Within ML-DFT (r2SCAN), the FeIr/a-HfSiO$_{4}$ interface (remark: a learned potential made the glass; this method failed a lab check) is found to have an effective work function of 4.84 eV.